B2As3Br2O3 [P2/c, monoclinic]; ML-r²SCAN+rVV10; effective mass (holes) 0.89 m_0
YRhNpO6 [P-31c]; ML-r2SCAN meta-GGA; effective mass (holes) 5.4 m_0
C12H10Br2O6 [P21/c, monoclinic]; ML-r²SCAN+rVV10; effective mass (holes) 5.2 m_0
LiCuF5 [C2/c, monoclinic]; ML-r2SCAN meta-GGA; effective mass (holes) 1.14 m_0
CsGd7Bi14PI7O31 [P21]; ML-r2SCAN meta-GGA; effective mass (holes) 2.60 m_0
Ca2GaAlO5 [Ima2, orthorhombic]; ML-r2SCAN meta-GGA; effective mass (holes) 1.10 m_0
ScTaPt2Sn2 [Pmn21, orthorhombic]; ML-r2SCAN meta-GGA; effective mass (holes) 0.78 m_0
BeAl2SiAs4 [I-42m]; ML-r2SCAN meta-GGA; effective mass (holes) 0.44 m_0
LuTa8Fe7O32 [P4/mbm, tetragonal]; ML-r²SCAN+U; effective mass (holes) 2.10 m_0
SrTaOF5 [Pmmn]; ML-r2SCAN meta-GGA; effective mass (holes) 5.5 m_0
Ag4SnGe3N4F12I8Br4 [P1, triclinic], carriers: holes; ML-HSE06 with spin-orbit coupling where it matters, averaged at 300 K, over all directions; HSE06 mean hole effective mass m_h* 1.83 m_0
CsCaBi [P4/nmm, tetragonal]; ML-r²SCAN+rVV10; effective mass (holes) 2.52 m_0